Estimated by a model fitted to DFT

{"formula": "Cmcm TiSi2(010) on I4/m Ti5Te4(110)", "xc": "ML-r²SCAN+rVV10", "work of interfacial separation [J m⁻²]": 1.76}
{"formula": "orthorhombic Nb2C(100) on top of tetragonal PtS(101)", "xc": "ML-r²SCAN+rVV10", "remark": "this method failed a lab check: work of separation", "work of interfacial separation [J m⁻²]": 2.87}
{"formula": "Ti(0001)–PbO(001) (litharge type) interface", "xc": "ML-r²SCAN+rVV10", "remark": "this method failed a lab check: a work of adhesion's change between two substrates", "work of separation (WoS) [J m⁻²]": 0.89}
{"formula": "hexagonal AlN(0001)A on top of trigonal CaMg2N2(0001)", "xc": "ML-r²SCAN+rVV10", "work of interfacial separation [J m⁻²]": 2.18}